Rough figures, taken from calculations and perturbed at random

Crystal, Space group, Case, Functional, Remark, Result
zinc-blende ZnTe, -, P interstitial in the -1 charge state, approximate r2SCAN, "The final single points moved r2SCAN's barrier by -0.15 eV, so it depends on the k-points, or on which electronic state a run finds", diffusion barrier (at least along [1 0 -1]) 0.72 eV
In2O3, Ia-3, "C_O–V_O complex in the 0 charge state, bixbyite", approximate r2SCAN, "r2SCAN's barrier changed by -0.36 eV from the smaller supercell to the larger, so it may not be converged in the cell's size", activation energy for migration (at least along [1 1 1]) 1.94 eV